{"formula": "crystalline TaWN2 on amorphous SiO2", "xc": "ML-r²SCAN", "remark": "a learned potential made the glass", "rigid work of separation [J m⁻²]": 0.6}
{"formula": "silica covered by W₃Ca", "xc": "ML-r²SCAN", "remark": "a learned potential made the glass", "rigid work of separation [J m⁻²]": 2.3}